Machine-learning estimates, not calculations

Pna21 ZnSiN2(100) on Fm-3m K2S(111) was studied in ML-estimated r²SCAN+rVV10, where its W_sep equals 0.5 J/m². FeNi(101) grown on cubic BN(100) was studied in ML-estimated r²SCAN+rVV10 (remark: this method failed a lab check: work of separation), where its W_sep equals 3.6 J/m².